ML estimates for possibly hypothetical materials:

Ni19Ge12 (space group C2), neutral Ni vacancy, Ni-rich / ML-r2SCAN / ΔE$_{f}$ 0.2 eV
Ca$_{4}$MgO$_{5}$ (space group I4) / ML-r2SCAN / predicted band-gap energy 4.6 eV
Mg$_{11}$As$_{4}$Se$_{5}$ (space group R-3m) / ML-r2SCAN / m$_{h}$* 0.7 m_0
La$_{3}$Ce$_{3}$PaO$_{13}$ (space group P-42$_{1}$m) / ML-r2SCAN, quasi-harmonic to first order / r2SCAN-calculated average linear thermal expansivity at T = 300 K 9 10⁻⁶/K
Ga$_{2}$S$_{3}$ (space group I4cm), (100) facet, from the bulk band edges / ML-r2SCAN / ionization potential 6.3 eV
h-YInO$_{3}$(11-20) on trigonal ZrSe$_{2}$(0001) / ML-r2SCAN+rVV10 with HSE06 band edges / VBO (YInO$_{3}$ relative to ZrSe$_{2}$) -0.7 eV
diamond(111) contacted by Hf$_{3}$Ge$_{2}$ / ML-r2SCAN with HSE06 band edges (remark: this method failed a lab check) / Schottky barrier Φ$_{n}$ 4.1 eV
FeNbO$_{4}$ (space group P2$_{1}$/c) / ML-HSE06 / electronic part of the relative permittivity (ε$_{el}$) 5.9
B2 HoMg(110) with a hexagonal ZnO(10-10) overlayer, fit 2 / ML-r2SCAN+rVV10 (remark: this method failed a lab check) / interface separation energy 2.9 J/m²
bilayer NbS2Br2 / ML-r2SCAN+rVV10 (remark: this method failed a lab check) / separation work 0.22 J/m²
Cu$_{3}$P$_{4}$S$_{3}$Br$_{3}$ (space group Pnma) / ML-r2SCAN / m$_{h}$* 2.9 m_0
Al2Fe2NiTeO10 (space group C2) / ML-r2SCAN+U and HSE06 / electronic part of the relative permittivity (ε$_{el}$) 4.1
Ce$_{2}$MgN$_{2}$Se$_{2}$ (space group C2/m), N/Se site exchange, charge: 0 / ML-r2SCAN / ΔE for site exchange of a nearby atom pair 3.0 eV
Y$_{3}$Zn$_{3}$Al$_{2}$ (space group Cmcm) / ML-r2SCAN / plasma frequency ω$_{p}$ 2.7 eV
2L-BiSiTe / ML-r2SCAN+rVV10 (remark: this method failed a lab check) / separation work 0.31 J/m²
Ca$_{5}$Cu$_{6}$Ni$_{9}$Ge$_{10}$ (space group P6$_{3}$/mmc), (10-10) facet / ML-RPBE / RPBE ΔE$_{ads}$(*H) -0.4 eV